Output of a DFT surrogate (not simulated directly).

When CaMgRu2Sn2 [P4mm] is calculated with ML-r²SCAN, the intraband plasma frequency is 2.21 eV.

When a P atom occupying a S lattice site in gallium(II) sulfide (GaS) [P-6m2] is calculated with ML-HSE06 (remark: further charges may be stable), the (+/0) CTL above the VBM is 0.14 eV.

When an isolated Al impurity in fcc rhodium is calculated with ML-r²SCAN, the impurity solution energy relative to its pure element is -2.01 eV.

When MgHgTeSe [P-31m] is calculated with ML-r2SCAN+rVV10 (remark: without LO-TO splitting), the highest phonon wavenumber at q = 0 (without LO–TO splitting) is 253 cm⁻¹.

When calcium nickel silicide (Ca4Ni4Si3) [Cmcm] is calculated with ML-r²SCAN, the intraband plasma frequency is 2.83 eV.

When Cd on Zn's site in MgCdZnAs2 [I41/acd] is calculated with ML-r2SCAN with HSE06 band edges (remark: further charges may be stable), the (0/-) CTL above the VBM is 1.08 eV.

We ran ML-HSE06 on C15H11SbOS2 [Cc] and found that its estimated band-gap energy is 3.20 eV.

We ran ML-PBEsol on SnCu2 intermetallic [Immm] and found that its heat of formation is 0.04 eV/atom.

When Ca5LaSiSbN2 (001) [Pmmm] is calculated with ML-r²SCAN, the surface energy σ is 0.80 J/m^2.

When amorphous W84Hf7Ba6Si3 is calculated with ML-r²SCAN (remark: a learned potential made the glass; the modulus is about 15% above a fully relaxed glass's), the elastic modulus is 148 GPa.

We ran ML-r²SCAN on strontium aluminum silver fluoride (Sr2AlAgF6) [Fm-3m] and found that its hole mass is 1.81 m₀.

When the interface between Cr (110) and rutile-type GeO2 (100) is calculated with ML-r2SCAN+rVV10 (remark: this method failed a lab check), the work of interfacial separation per unit area is 2.85 J/m^2.

When an In0.625Ga0.375N0.9375Sb0.0625/AlAsSb (Sb fraction 0.625) heterostructure grown on InAs(001) is calculated with ML-HSE06 with spin–orbit coupling (remark: this method failed a lab check), the conduction band offset ΔEc (positive if lower in In0.625Ga0.375N0.9375Sb0.0625) is 1.17 eV.

We ran ML-r²SCAN on strontium zinc oxide (Sr5ZnO6) [C2/m] (at 300 K) and found that its isotopically pure lattice thermal conductivity is 1.32 W m⁻¹ K⁻¹.

We ran ML-r²SCAN on HfTiPt2O8 [I41/a] (temperature: 300) and found that its isotopically pure average lattice thermal conductivity at 300 K (r2SCAN, BTE) is 8.1 W m⁻¹ K⁻¹.

When Si6HPd2Rh [I-4m2] is calculated with ML-r²SCAN, the bulk modulus is 136 GPa.

When bilayer NbOBr2 is calculated with ML-r2SCAN+rVV10 (remark: this method failed a lab check), the separation work is 0.226 J/m^2.

When amorphous Ga22S78 is calculated with an ML model of a learned potential, the density ρ is 2.55 g/cm^3.

We ran ML-r2SCAN with hybrid band edges on a film of a-Ti0.8Mg0.2O1.8 on ML WSe2 (remark: a learned potential made the glass; this method failed a lab check) and found that its conduction band offset (Ti0.8Mg0.2O1.8 minus WSe2) is 0.06 eV.

When Zr3Si4IrS12O4 [P4/n] is calculated with ML-r²SCAN, the G-modulus is 25.0 GPa.

When the (001) surface plane of Na2ErWO4(PO4) [Ibca] is calculated with ML-r²SCAN (remark: 4f levels left out), the VBM depth below vacuum is 7.18 eV.

We ran ML-r²SCAN on glassy Si0.49B0.3Zr0.21O1.85 (remark: a learned potential made the glass) and found that its static dielectric constant is 5.89.

When VZr4InGaC3 [R3m] is calculated with ML-r²SCAN, the estimated band-gap energy is 0.00 eV.

When sodium zinc fluoride (Na6ZnF8) [Fm-3m] is calculated with ML-r²SCAN (remark: without LO-TO splitting), the highest phonon wavenumber at q = 0 (without LO–TO splitting) is 402 cm⁻¹.